Calculated results with some random noise added

When Sc on Si's site next to Sc on Si's site in 4H-SiC [P63mc] is calculated with approximate HSE06 hybrid DFT, the pair binding energy (EF at the VBM, energy released on pairing) is -0.23 eV.
When a germanium dopant on a gallium site paired with a nitrogen dopant on an oxygen site (Ge_Ga–N_O) in monoclinic Ga2O3 is calculated with approximate HSE06 hybrid DFT, the pair binding energy (Ge_Ga (q = +1) + N_O (q = +1) ⇌ (Ge_Ga–N_O) (q = +2), energy released on pairing) is 0.05 eV.
We ran approximate HSE06 hybrid DFT on Te on Si's site next to interstitial C in diamond cubic Si [Fd-3m] (remark: the host may rearrange around Te_Si–C_i(0)) and found that its pair binding energy (neutral defects, energy released on pairing) is 2.07 eV.
When a barium dopant on a hafnium site paired with a calcium dopant on a hafnium site (Ba_Hf–Ca_Hf) in monoclinic HfO2 is calculated with approximate HSE06 hybrid DFT (remark: the host may rearrange around Ba_Hf–Ca_Hf(+1); a lower state of Ba_Hf–Ca_Hf(+1) may be missing; the host may rearrange around Ba_Hf(+1); a lower state of Ba_Hf(+1) may be missing; the host may rearrange around Ca_Hf(0)), the pair binding energy (Fermi level at the host's own trapped hole's level, energy released on pairing) is 1.69 eV.
We ran approximate HSE06 hybrid DFT on a nitrogen dopant on an oxygen site paired with a sulfur dopant on an oxygen site (N_O–S_O) in alpha-quartz SiO2 [P3221] and found that its pair binding energy (N_O (q = 0) + S_O (q = +1) ⇌ (N_O–S_O) (q = +1), energy released on pairing) is 1.78 eV.
We ran approximate HSE06 hybrid DFT on a manganese dopant on a gallium site paired with a tin dopant on a gallium site (Mn_Ga–Sn_Ga) in GaN and found that its pair binding energy (EF at the CBM, energy released on pairing) is 0.43 eV.
When a hafnium dopant on an aluminum site paired with a hafnium dopant on an aluminum site (Hf_Al–Hf_Al) in sapphire (Al2O3) is calculated with approximate HSE06 hybrid DFT, the pair binding energy (Hf_Al (q = 0) + Hf_Al (q = 0) ⇌ (Hf_Al–Hf_Al) (q = 0), energy released on pairing) is 2.13 eV.
We ran approximate HSE06 hybrid DFT on a zinc antisite on the gallium site paired with an indium-site vacancy (Zn_Ga–V_In) in monoclinic InGaZnO4 [P2/m] (an ordered alloy) (remark: Zn_Ga–v_In(-4) can rearrange into a lower defect; Zn_Ga–v_In(-4) may not be converged; Zn_Ga–v_In can rearrange into a lower defect) and found that its pair binding energy (EF at the CBM, energy released on pairing) is -0.53 eV.